These calculated values have been blurred a little, so none is exact

formula, symmetry, system, theory, remark, result
ferroelectric orthorhombic hafnium(IV) oxide, -, N–Ta complex (N_O–Ta_Hf), approximate DFT-HSE06, some electrons of N_O–Ta_Hf(-6) may be the host's own; N_O–Ta_Hf(-6) may not be converged; some electrons of N_O–Ta_Hf(-8) may be the host's own; N_O–Ta_Hf(-8) may not be converged, transition level (-6/-8) above Ev 6.18 eV
4H-carborundum, P6₃mc, As–Ge complex (As_Si–Ge_Si), approximate DFT-HSE06, -, "pair binding energy (Fermi level in the middle of the gap, energy cost of separating the pair) -0.07 eV"
ordered Hf₀.₅Zr₀.₅O₂, Pc, "N–Y complex (N_O–Y_Zr), alloy in an ordered configuration", approximate DFT-HSE06, the host may rearrange around N_O–Y_Zr(+6); N_O–Y_Zr(+6) may not be converged; the host may rearrange around N_O–Y_Zr(+4); N_O–Y_Zr(+4) may not be converged, transition level (+6/+4) above Ev 0.68 eV
monoclinic zirconium(IV) oxide, P2₁/c, N–H complex (N_O–Hᵢ), approximate DFT-HSE06, -, "pair binding energy ((N_O-Hᵢ)⁻² from N_O⁻¹ + Hᵢ⁻¹, energy cost of separating the pair) 0.11 eV"
wurtzite AlN, P63mc, Hf on Al's site next to S on N's site, approximate DFT-HSE06, -, "pair binding energy ((Hf_Al-S_N)⁺¹ from Hf_Al⁰ + S_N⁺¹, energy cost of separating the pair) 0.3 eV"